Estimates, from a fitted model

Columns: ML-estimated bandgap [eV]; ML-estimated formation enthalpy [eV per atom]; ML-estimated bulk modulus B [GPa]; ML-estimated thermal conductivity κ [W/(m K)]; ML-estimated Debye temperature [K]
ordered TlInSiSe₁.₅S₂.₅ is 2.4 -0.69 25.4 0.65 183
NaCdP is 1.1 -0.45 46.3 2.4 287
Sc₀.₀₂Fe₁.₉₈TeO₆ [P4₂/mnm, tetragonal] is 2.4 -1.50 205 14 597
Rb₄In₆Se₉I₄ is 2.2 -0.98 15.7 0.59 133
Cu₂CdBiTe₄ is 0.64 -0.25 41.4 1.4 169
CuPS₂ is 2.0 -0.29 52 2.0 327
Ba₂V₂Zn₀.₉Co₀.₁O₈ is 2.4 -2.77 76 1.6 346
GaAs₀.₈Bi₀.₂ is 0.50 -0.31 71 6.3 289
Na₄Hf₂FeAgS₈ is 1.6 -1.36 52 1.0 270
AlCoAgSeS2 is 1.7 -0.70 56 0.9 242
Yb₂CdO₄ is 4.1 -3.03 139 4.1 349
Rb2CaMo2O8 is 4.3 -2.41 30.9 1.5 262
K₂In₂GeSe₆ is 2.3 -0.87 18.5 0.79 164
Sr₀.₇₅Ca₂.₂₅Fe₂Cl₂O₅ [I4/mmm, tetragonal] is 2.1 -2.56 85 4.4 387
Mo₀.₈₂W₀.₁₈S₀.₁Se₁.₉ is 1.6 -0.76 48.6 19 258
AlZn₂AgTe₄ is 2.0 -0.51 46.6 1.8 205
Li2TeOsO6 [P21/c] is 1.8 -1.54 56 1.8 326
Sb₀.₉P₂.₁IO₄ is 3.0 -1.51 19.8 2.1 215
Ni₃MoO₆ is 2.1 -1.56 161 4.5 487
CsLuO₂ is 4.6 -2.96 90 2.2 290
Sn₀.₁₉TePb₀.₈₁ is 0.12 -0.35 41.0 1.6 176
Cd₀.₀₁Mn₀.₀₁MoSe₂ is 1.4 -0.77 45.7 24 250
Cs0.79Rb0.21GaS2 is 3.7 -1.29 23.4 1.0 187
CrLaO6Te is 3.0 -2.38 139 4.4 435